Surrogate-model predictions for materials that may not exist.

According to ML-r2SCAN+rVV10, amorphous Hf75Fe25 oxide (remark: a learned potential made the glass) has a Young's modulus of 137 GPa. According to ML-DFT (r2SCAN), a pair of Ni_Sn and Sn_Ni antisite defects in Ni3Sn4 [R-3m] (charge: 0) has a defect formation energy E_form of a closely spaced antisite pair of 2.22 eV. At the ML-DFT (r2SCAN) level, LaMgPt2Zn2 [P-3m1] shows a ρ(300 K) of 21.0 uOhm cm. At the ML-DFT (r2SCAN) level, Ti9ZnFe5Ni3 [P4/mmm] shows an ωp of 3.69 eV. According to ML-DFT (r2SCAN), a (010)-oriented BaTeF6 surface [C2/m] (from the bulk band edges) has an ionization potential (IP) of 7.05 eV. At the ML-r2SCAN+rVV10 with HSE06 band edges level, aluminum nitride (10-10) [P6_3mc] with a BaMoO3 (100) [Pm-3m] overlayer (remark: this method failed a lab check) shows an n-SBH of 3.04 eV. According to ML-DFT (r2SCAN), Zn3CrN4 [I-42m] has a high-frequency relative permittivity of 8.9. According to ML-DFT (r2SCAN), crystalline Nb3HfC4 on amorphous HfO2 (remark: a learned potential made the glass; this method failed a lab check) has an effective metal work function of 4.11 eV.